formula; theory; remark; E_v(film) - E_v(substrate) [eV]
cubic Cu₃TaSe₄(110) grown on cubic CaS(100); ML-r²SCAN+rVV10 with HSE06 band edges; -; 0.8
cubic BaTe(100) grown on cubic Si(100), fit 2; ML-r²SCAN+rVV10 with HSE06 band edges; -; -1.0
trigonal MgCl₂(0001) grown on anti-bixbyite Mg₃P₂(100); ML-r²SCAN+rVV10 with HSE06 band edges; -; -4.2
cubic RbCl(100) grown on rock-salt CdO(100); ML-r²SCAN+rVV10 with HSE06 band edges; -; -2.1
Fm-3m BaO(100) on Fm-3m RbBr(100), fit 2; ML-r²SCAN+rVV10 with HSE06 band edges; -; 2.1
Pna21 MgGeN2(010) on R-3m Sr3P2O8(01-12); ML-r²SCAN+rVV10 with HSE06 band edges; -; 1.9
rhombohedral Ba₂PCl(101̄4) grown on orthorhombic SrCO₃(101); ML-r²SCAN+rVV10 with HSE06 band edges; -; 3.6
orthorhombic RuAs₂(010) grown on trigonal MgBe₂N₂(0001); ML-r²SCAN+rVV10 with HSE06 band edges; -; 0.0
tetragonal PrSF(001) grown on rhombohedral Ga₂O₃(0001); ML-r²SCAN+rVV10 with HSE06 band edges; 4f levels left out; 1.1
cubic BaSe(100) grown on sillenite Bi₁₂GeO₂₀(110); ML-r²SCAN+rVV10 with HSE06 band edges; -; 1.2
R-3 MgTiO3(01-12) on Ia-3 Ho2O3(100); ML-r²SCAN+rVV10 with HSE06 band edges; 4f levels left out; -0.5
monoclinic Al₂O₃(100) grown on zinc-blende AlSb(110); ML-r²SCAN+rVV10 with HSE06 band edges; -; -3.5
trigonal MgBe₂N₂(101̄1) grown on monoclinic BaTi₂O₅(101̄); ML-r²SCAN+rVV10 with HSE06 band edges; -; 2.0
tetragonal InGaSb₂(112) [zincblende (110)] grown on cubic FeSi(110); ML-r²SCAN+rVV10 with HSE06 band edges; -; 0.3
rhombohedral ZnTiO₃(101̄4) grown on pyrochlore La₂Zr₂O₇(110); ML-r²SCAN+rVV10 with HSE06 band edges; -; -0.5
cubic RbH(100) grown on hexagonal CdSe(112̄0), fit 2; ML-r²SCAN+rVV10 with HSE06 band edges; -; -0.5